Machine-learning estimates for possibly hypothetical materials (not calculations):

ML-r2SCAN run on Zn₅PdTi₄ (P4/mmm) finished: hyperbolic bandwidth = 0.000 eV
ML-r2SCAN run on Ga₂PdSc₃ (P4/mmm) finished: hyperbolic bandwidth = 0.000 eV
ML-r2SCAN run on Sn₈IrCa₂ (P4/mmm) finished: hyperbolic bandwidth = 0.000 eV
ML-r2SCAN run on Ni₃Hf₂Ge (R3̄m) finished: hyperbolic bandwidth = 0.000 eV
ML-r2SCAN run on Pd₂SrAs₂ (P2₁/m) finished: hyperbolic bandwidth = 0.000 eV
ML-r2SCAN run on CdHf2Pd9 (P4/mmm) finished: hyperbolic bandwidth = 0.000 eV
ML-r2SCAN run on Pd₁₀Tl₂La₃O₁₀ (P1̄) finished: hyperbolic bandwidth = 0.208 eV
ML-r2SCAN run on Pd₃RhCa₂B₄ (P4̄m2) finished: hyperbolic bandwidth = 0.000 eV
ML-r2SCAN run on Zn₂Zr₃Mg₂ (C2/m) finished: hyperbolic bandwidth = 0.000 eV
ML-r2SCAN run on AgYGe₂ (P4/mmm) finished: hyperbolic bandwidth = 0.000 eV
ML-r2SCAN run on PtCuPdNi (I4̄m2) finished: hyperbolic bandwidth = 0.000 eV
ML-r2SCAN+rVV10 run on SnGa₂CaN₂ (Pmc2₁) finished: hyperbolic bandwidth = 0.829 eV
ML-r2SCAN run on Ca₆ZnNiP₃Pt₁₀ (R3̄m) finished: hyperbolic bandwidth = 0.000 eV
ML-r2SCAN+rVV10 run on Bi₅Ag₂Ba₅ (P422) finished: hyperbolic bandwidth = 0.001 eV
ML-r2SCAN run on Au₃GaIn₈Al₁₈Hf₆ (P4/mmm) finished: hyperbolic bandwidth = 0.000 eV
ML-r2SCAN run on Co₂Ag₄Ba (Cmmm) finished: hyperbolic bandwidth = 0.000 eV
ML-r2SCAN run on Pt₂HfY (Amm2) finished: hyperbolic bandwidth = 0.000 eV
ML-r2SCAN run on Ga₂AuZr₂ (C2/m) finished: hyperbolic bandwidth = 0.000 eV
ML-r2SCAN run on VGeCoNi (Pmmm) finished: hyperbolic bandwidth = 0.000 eV
ML-r2SCAN run on Ru₂ZrMg₄La (P6̄m2) finished: hyperbolic bandwidth = 0.000 eV
ML-r2SCAN run on InCu₂Pt₃ (Cmmm) finished: hyperbolic bandwidth = 0.000 eV
ML-r2SCAN run on Pt₂Pd₃IrLa₁₂ (P3m1) finished: hyperbolic bandwidth = 0.000 eV
ML-r2SCAN run on Rh₅W₂P (Pbam) finished: hyperbolic bandwidth = 0.000 eV
ML-r2SCAN run on Pd₁₂ZrY₃ (P4/mmm) finished: hyperbolic bandwidth = 0.000 eV
ML-r2SCAN run on Zn₃Pd₄Mg₂ (Fmm2) finished: hyperbolic bandwidth = 0.000 eV
ML-r2SCAN run on Ga₄Cu₂Sr₃ (C2/m) finished: hyperbolic bandwidth = 0.000 eV
ML-r2SCAN run on La₃H₂Ga (P1̄) finished: hyperbolic bandwidth = 0.000 eV
ML-r2SCAN run on Ir₃Mg (P6₃/mmc) finished: hyperbolic bandwidth = 0.000 eV
ML-r2SCAN run on Cu3Ir28PdRh6W6 (R-3m) finished: hyperbolic bandwidth = 0.000 eV
ML-r2SCAN run on InRuLa₃ (P6₃/mmc) finished: hyperbolic bandwidth = 0.000 eV
ML-r2SCAN run on Sr2HgZn4Si3 (P-4m2) finished: hyperbolic bandwidth = 0.343 eV
ML-r2SCAN run on CoZn5Ga2 (Pbam) finished: hyperbolic bandwidth = 0.000 eV